* K6Li4Hf3Ag2S12 (space group C2/m), (20-3) surface: ML-r2SCAN meta-GGA VBM depth below vacuum 4.04 eV
* MgCdZn2O4(310) (space group I-42m): ML-r2SCAN meta-GGA VBM depth below vacuum 5.72 eV
* Y2CaSe4(100) (space group Fd-3m): ML-r2SCAN meta-GGA VBM depth below vacuum 5.60 eV
* HfO2(001) (space group Pmmn): ML-r2SCAN meta-GGA VBM depth below vacuum 7.90 eV
* RbInThCl6 (space group P-31c), (11-24) surface: ML-r²SCAN+rVV10 VBM depth below vacuum 6.30 eV
* CaGeUO6 (space group Pna21), (310) surface: ML-r2SCAN meta-GGA VBM depth below vacuum 6.51 eV
* RbCu(OH)4(10-2) (space group C2/m): ML-r2SCAN meta-GGA VBM depth below vacuum 4.69 eV
* Li3YI2Br4(100) (space group P21/c): ML-r2SCAN meta-GGA VBM depth below vacuum 6.98 eV
* La2Zn3InS6N7(100) (space group C2/m): ML-r2SCAN meta-GGA VBM depth below vacuum 5.58 eV
* PbHf3O8 (space group P2), (11-1) surface: ML-r2SCAN meta-GGA VBM depth below vacuum 6.89 eV
* LiIn2Al2As3Te2(001) (space group I-4m2): ML-r²SCAN+rVV10 VBM depth below vacuum 3.95 eV
* Cu5O2(NbO4)2(110) (space group P-1): ML-r2SCAN meta-GGA VBM depth below vacuum 6.36 eV
* ordered SnSe1.5S0.5(01-1) (space group P-1): ML-r²SCAN+rVV10 VBM depth below vacuum 6.18 eV
* AgFeO2(01-12) (space group R-3m): ML-r2SCAN meta-GGA VBM depth below vacuum 5.11 eV
* Zn2PbCl2O8(11-20) (space group R-3): ML-r²SCAN+rVV10 VBM depth below vacuum 7.24 eV
* Ag2HgSiTe2Se2(100) (space group C2): ML-r²SCAN+rVV10 VBM depth below vacuum 5.01 eV
* TlGaBr4(021) (space group P21/c): ML-r²SCAN+rVV10 VBM depth below vacuum 7.22 eV
* SmYMgTe4 (space group R-3m), (10-11) surface: ML-r²SCAN+rVV10 (remark: 4f levels left out) VBM depth below vacuum 5.19 eV
* RbPdHBr6(1-11) (space group P-1): ML-r²SCAN+rVV10 VBM depth below vacuum 6.75 eV
* HoYO3 (space group Pnma), (010) surface: ML-DFT (PBEsol) (remark: 4f levels left out) VBM depth below vacuum 4.96 eV
* MgNbO4(01-1) (space group P-1): ML-r2SCAN meta-GGA VBM depth below vacuum 6.95 eV
* RaNdGaO4(110) (space group I4mm): ML-r²SCAN+rVV10 (remark: 4f levels left out) VBM depth below vacuum 5.20 eV
* Bi2Sn2S5(0001) (space group P-3m1): ML-r²SCAN+rVV10 VBM depth below vacuum 5.98 eV
* Ba2Mg2TaVO9(01-1) (space group P-1): ML-r2SCAN meta-GGA VBM depth below vacuum 5.63 eV
* FeGeO3(010) (space group P1): ML-r²SCAN+U+rVV10 VBM depth below vacuum 5.10 eV
* Hf4SiAg8Ge3O20(010) (space group P-1): ML-r2SCAN meta-GGA VBM depth below vacuum 5.80 eV
* hexaiodobenzene (C6I6), (010) slab: ML-r²SCAN+rVV10 VBM depth below vacuum 5.63 eV
* Co2O3(0001) (space group R-3): ML-r²SCAN+U VBM depth below vacuum 5.66 eV
* ScSb3Te3S3(120) (space group P-4): ML-r2SCAN meta-GGA VBM depth below vacuum 5.33 eV
* Sr2Y6CdO12(11-1) (space group P2/c): ML-r2SCAN meta-GGA VBM depth below vacuum 5.06 eV
* C4H3BrO4(11-2) (space group P-1): ML-r²SCAN+rVV10 VBM depth below vacuum 6.59 eV
* ZnFe2S4(001) (space group I-42m): ML-r²SCAN+rVV10 VBM depth below vacuum 6.21 eV